A fitted model's guesses for known or invented materials (not first-principles results):

formula & symmetry & system & functional & remark & result \\
\hline
RhMgF6 & R-3, rhombohedral & - & ML-DFT-HSE06 & - & estimated band gap 2.27 eV \\
ZnMg2Li3As3 & I-4m2, tetragonal & missing arsenic atom & ML-DD-RSH-CAM & further charges may be stable & transition level above valence band (0/-1) 1.81 eV \\
Rh5NbTi4 & P4/mmm, tetragonal & - & ML-DFT-r2SCAN & - & bulk modulus 210 GPa \\
Al15Ag2La2 & R-3m, rhombohedral & - & ML-DFT-r2SCAN & - & formation energy -0.20 eV/atom \\
largely disordered Ta3W/amorphous hafnium oxide, interfacial oxygen 4.5 nm⁻² & - & - & ML-DFT-r2SCAN & a learned potential made the glass; this method failed a lab check & effective work function 3.88 eV \\
Ga4SiSb2Se & I-42m, tetragonal & (101) slab, from the bulk band edges & ML-DFT-HSE06 & - & ionization energy 4.91 eV \\
C10H10O2 & P-1, triclinic & (001) slab, from the bulk band edges & ML-r2SCAN+rVV10 & - & ionization energy 5.29 eV \\
Hf7La8SrP16 & P-1, triclinic & (03-1) slab & ML-DFT-r2SCAN & - & work function 3.15 eV \\
VLiCs6Ge3Cl24 & P2_1, monoclinic & (001) slab & ML-r2SCAN+rVV10 & - & ionization energy 6.95 eV \\
1L tin monoxide in contact with HfSiS & - & - & ML-r2SCAN+rVV10 with HSE06 band edges & this method failed a lab check & electron barrier 2.50 eV \\
a-CoFeB (atomic ratio Co:Fe:B = 77:11:12) & - & - & ML-DFT-r2SCAN & a learned potential made the glass; the modulus is about 15% above a fully relaxed glass's & Young's modulus 163 GPa \\
Er3HgB4Se5 & P-1 & - & ML-GW (G0W0@r2SCAN) & 4f levels left out & estimated band gap 1.57 eV \\
amorphous SiO2–HfO2 dielectric stack whose Sr–Tl–O interlayer contains 10.9×10¹⁴ cations per square centimetre (50% Sr and 50% Tl) & - & - & ML-DFT-r2SCAN & a learned potential made the glass; this method failed a lab check; the HfO2 is largely crystalline & threshold shift -1.177 V \\
LaSi2 & I4_1/amd, tetragonal & - & ML-DFT-r2SCAN & - & plasma frequency 4.97 eV \\
amorphous Sn23Te77 & - & - & ML-r2SCAN with HSE06's shift & a learned potential made the glass; this method failed a lab check & estimated Tauc gap 0.28 eV \\
defect chalcopyrite In2HgSe4 & - & - & ML-r2SCAN+rVV10 & without LO-TO splitting & highest zone-center phonon frequency 215 cm-1 \\